Machine-learning estimates, not calculations

SiC [P63mc], C-site In with an adjacent C vacancy [+1], 4H by ML-estimated r2SCAN => activation energy for migration 6.31 eV